# Properties predicted by machine learning for materials that may not exist (not first-principles results)

La3Nb2Sn7Ir18 (space group Cmmm), (081) surface by ML-RPBE -> adsorption energy of CO by RPBE -2.09 eV
Mg3Cu2Ga (space group P-3m1), (0001) surface by ML-RPBE -> adsorption energy of H by RPBE 0.02 eV
Sr₃YIn₇Pt₂ (space group Pmma, No. 51), (1 1 1) face by ML-RPBE -> adsorption energy of H by RPBE -0.25 eV
Hf₂CaO (space group P3̄1m, No. 162), (213̄0) face by ML-r²SCAN -> adsorption energy of H2O by r2SCAN -1.11 eV
Hf₄Mg₃N₈ (space group C2/m, No. 12), (2 0 1̄) face by ML-RPBE -> adsorption energy of CO by RPBE -1.13 eV
Ir₅S₄ (space group I4/m, No. 87), (1 1 0) face by ML-r²SCAN -> adsorption energy of N by r2SCAN 0.47 eV
Rh₃CuFe₄ (space group I4/mmm, No. 139), (0 0 1) face by ML-RPBE -> adsorption energy of C by RPBE 1.67 eV
Pt₃InGa₂ (space group P6/mmm, No. 191), (0001) face by ML-RPBE -> adsorption energy of H by RPBE -0.25 eV
Hf₂Ir₁₀Ru₃O₃₅ (space group Pnna, No. 52), (1 0 1) face by ML-BEEF-vdW, on RPBE's structures -> adsorption energy of H by BEEF-vdW -1.25 eV
V₆PtGe (space group P2/m, No. 10), (0 0 1) face by ML-BEEF-vdW, on RPBE's structures -> adsorption energy of S by BEEF-vdW -3.10 eV
MnTaTe₄ (space group P3̄m1, No. 164), (101̄0) face by ML-RPBE -> adsorption energy of O by RPBE 0.67 eV
Sc₄GaSbN (space group Cmcm, No. 63), (0 4 1) face by an ML model of the study of adsorption in HSE06 (starting from r2SCAN's structures) -> adsorption energy of O by HSE06 -3.11 eV